Learned estimates of DFT results for real and hypothetical materials.

Within ML-r²SCAN+U shifted to the HSE06 gap, K6Mg2O7 [P21/c] is found to have an onset of direct absorption at 1 per μm of 4.49 eV.

Within ML-r²SCAN shifted to the HSE06 gap, Ca4Ta6N12Se [I-43m] is found to have an onset of direct absorption at 1 per μm of 2.94 eV.

NbCs2IBr5 [I4mm, #107] was studied in ML-r²SCAN+rVV10 shifted to the HSE06 gap, where its onset of direct absorption at 1 per μm equals 1.73 eV.

Rb2BiPaO6 [Fm-3m] was studied in ML-r²SCAN shifted to the HSE06 gap, where its onset of direct absorption at 1 per μm equals 3.25 eV.